Estimated by a model fitted to DFT

Task: estimate the ML-predicted HSE06 result for the nearest-neighbour pair of Zr substituting for Ga and the Fe interstitial in wurtzite GaN.
Answer: defect-pair binding energy for Zr_Ga(+1) + Fe_i(+2) → Zr_Ga–Fe_i(+3) -0.82 eV

Q: What does estimated HSE06 give for P occupying one O site next to Al occupying one Hf site in polar orthorhombic HfO2 [Pca21]?
A: The binding energy (Fermi level at the host's own trapped hole's level) is 2.61 eV.

Task: estimate the ML-predicted r2SCAN result for the +1 state of mobile interstitial Li in bulk 2H-WS2.
Answer: energy barrier for diffusion (excluding formation) 0.65 eV

Q: What does ML-estimated HSE06 give for a complex of Ta at a Ga site and an extra, interstitial N atom in β-Ga2O3 [C2/m]?
A: The binding energy of the neutral pair is 2.1 eV.

Task: estimate the ML-estimated HSE06 result for In at a site normally held by C next to the As_Si substitutional defect in 4H-SiC.
Answer: neutral binding energy 2.61 eV

Q: What does surrogate HSE06 give for the H_i-N_i complex in monoclinic ZrO2?
A: The fixed-charge binding energy (q = +4) is -0.13 eV.

Q: What does ML-predicted HSE06 give for the La_Zn-Cu_i pair in wurtzite ZnO [P63mc] (remark: shallow levels aren't counted)?
A: The +3/+2 thermodynamic level (from VBM) is 0.34 eV.

Q: What does estimated HSE06 give for In substituting for O paired with Mo in place of one In atom in bixbyite In2O3?
A: The binding energy of the neutral pair is 2.53 eV.

Q: What does surrogate HSE06 give for a complex of the Ge_Al substitutional defect and substitutional Mn on the Al site at nearest-neighbour separation in wurtzite AlN?
A: The complex binding energy for total charge +1 is 0.06 eV.

Q: What does surrogate HSE06 give for the P_Te-Co_i pair in zinc-blende CdTe (remark: shallow levels aren't counted)?
A: The (+1/0) level measured from the valence band maximum is 0.55 eV.

Q: What does ML-estimated HSE06 give for the Sn_Al-Sn_Al complex in α-Al2O3?
A: The Fermi-level-dependent binding energy at the conduction band's bottom is 0.12 eV.

Task: estimate the ML-predicted HSE06 result for As on P's site next to O on P's site in cubic GaP.
Answer: binding energy of the pair in charge state +1 0.15 eV

Q: What does ML-estimated HSE06 give for the Ag_Si-V_Si complex in c-Si?
A: The binding energy (positive if they attract) (Ag_Si(0) + v_Si(-1) → Ag_Si–v_Si(-1)) is 3.33 eV.

Task: estimate the ML-predicted HSE06 result for the 1NN complex of a single C interstitial with substitutional Sr on the Ti site in rutile (TiO2).
Answer: energy lowering upon pairing, Sr_Ti(-2) + C_i(0) → Sr_Ti–C_i(-2) 0.31 eV

Task: estimate the ML-r2SCAN result for vacancy-assisted S on O sites (with V_O) in charge state -2 in α-quartz SiO2.
Answer: migration energy 4.92 eV

Task: estimate the surrogate HSE06 result for S on As's site next to interstitial Ga in cubic GaAs.
Answer: fixed-charge binding energy (q = +2) -0.04 eV

Task: estimate the estimated HSE06 result for Cl on S's site next to Ni on Zn's site in zinc-blende ZnS.
Answer: binding energy evaluated at the valence band's top 0.07 eV

Q: What does ML-HSE06 give for a single B atom replacing Si as a nearest neighbour of K at an interstitial site in orthorhombic Si2N2O?
A: The fixed-charge binding energy for B_Si(0) + K_i(+1) → B_Si–K_i(+1) is 0.67 eV.

Task: estimate the estimated HSE06 result for Si at a site normally held by Hf with the Sr-on-Hf substitution as its nearest neighbour in hafnon, HfSiO4 (remark: shallow levels aren't counted).
Answer: transition level above valence band (-3/-4) 6.19 eV

Q: What does ML-predicted HSE06 give for C on Ge's site next to I on O's site in alpha-quartz GeO2 [P3121] (remark: shallow levels aren't counted)?
A: The +3/+2 thermodynamic level (from VBM) is 0.39 eV.

Task: estimate the surrogate HSE06 result for Ta on B's site next to interstitial N in cubic BN (remark: shallow levels aren't counted).
Answer: thermodynamic charge transition level (+1/0) from the valence band 4.19 eV

Task: estimate the ML-estimated HSE06 result for the Sc_Hf-W_Hf complex in HfZrO4 [Pc] (an ordered alloy).
Answer: complex binding energy for total charge +2 0.15 eV

Q: What does ML-HSE06 give for the C_O-Sc_Be pair in wurtzite BeO (remark: shallow levels aren't counted)?
A: The transition level above valence band (-1/-3) is 9.25 eV.

Task: estimate the ML-predicted r2SCAN result for Ag substituting Ni and migrating via a Ni vacancy in fluorite-type NiSi2.
Answer: kinetic barrier to long-range diffusion 3.57 eV